Estimates, from a fitted model

For each compound: ML-estimated index of refraction; ML-estimated formation enthalpy [eV/atom]; ML-estimated Debye temperature [K]
Ca₃Cr₂Sn₃O₁₂ = 1.99 -2.56 535
rubidium magnesium chromium selenide (Rb₂Mg₂Cr₃Se₁₂) = 2.74 -0.81 171
lanthanum zinc iridium selenide (La₂ZnIrSe₆) = 3.10 -1.36 228
AlNaSb₂O₇ = 1.83 -2.10 530
SrBr₂O₆ = 1.69 -0.82 257
N2H8RuF6 = 1.52 -1.27 345
MgCuSiO4 = 1.79 -2.51 614
AlInS3 = 2.32 -1.06 265
MgGeAs2 = 3.24 -0.34 296
KTb(WO4)2 = 2.03 -2.71 317
NiMnTeO₆ = 2.47 -1.42 534
AgIF₆ = 1.62 -1.38 156
potassium niobium iron fluoride (K₃NbFeF₁₀) = 1.47 -3.12 312
rubidium cadmium chromium sulfide (Rb₂Cd₂Cr₃S₁₂) = 2.49 -0.75 207
AgAl₂K₂AsP₂ = 2.75 -0.66 274
La₂SrAs₂O₇ = 1.99 -2.83 339